Predictions of a model fitted to DFT for known or invented materials:

the AgNbO<sub>3</sub>/KTaO<sub>3</sub> interface grown on Ba<sub>0.5</sub>Ca<sub>0.5</sub>HfO<sub>3</sub>(001) was studied in an ML model of a dielectric-dependent hybrid with spin–orbit coupling (remark: this method failed a lab check), where its valence band offset (AgNbO<sub>3</sub> relative to KTaO<sub>3</sub>) equals 0.66 eV.

Within ML-r2SCAN+U, Ca6Gd2Fe4O15 (Cc) is found to have a hole effective mass of 2.25 m₀.

Si(100) with a Lu<sub>5</sub>Si<sub>3</sub> overlayer, with segregated Mo was studied in ML-r²SCAN, where its interfacial energy equals 0.87 J m-2.

ErAu2 on 3C-SiC(001) was studied in ML-r²SCAN, where its interfacial energy equals 1.77 J m-2.

Within ML-r²SCAN, a dilute solid solution of gallium in hexagonal tin (P6<sub>3</sub>/mmc, no. 194) is found to have a solution energy relative to the elemental solute of 0.31 eV.

tetragonal Ca<sub>4</sub>GeSe<sub>5</sub> (I4, no. 79) was studied in ML-r2SCAN and r2SCAN+rVV10, where its ion-clamped dielectric constant equals 6.45.

the Co(10-10)/1L-ZrNCl contact was studied in ML-r2SCAN+rVV10 with HSE06 band edges (remark: this method failed a lab check), where its φ<sub>Bn</sub> equals 0.12 eV.

Within ML-HSE06 with spin–orbit coupling, the InAlN (31.25% In)/GaN interface grown on Al<sub>0.5</sub>Ga<sub>0.5</sub>N(10−10) (remark: this method failed a lab check) is found to have a valence band offset (In<sub>0.3125</sub>Al<sub>0.6875</sub>N relative to GaN) of -0.03 eV.

C2/m Pt3Si(10-1) on P63mc MgTe(10-10) was studied in ML-r2SCAN+rVV10 with HSE06 band edges (remark: this method failed a lab check), where its φ<sub>Bn</sub> equals 1.95 eV.

Within ML-PBEsol with spin–orbit coupling, hexagonal Ni<sub>2</sub>Nb<sub>9</sub>S<sub>6</sub> (P-62m, no. 189) is found to have an electron-phonon resistivity at 300 K of 181 micro-ohm cm.

Within ML-r2SCAN+rVV10, MgCu2-type NdPt<sub>2</sub>(100)/SiC(110) [F-43m] (remark: this method failed a lab check) is found to have an ideal work of separation of 2.98 J m-2.

monoclinic Ca<sub>2</sub>MgInGe<sub>3</sub>Pt (Cm, no. 8) was studied in ML-r²SCAN, where its bulk modulus equals 66 GPa.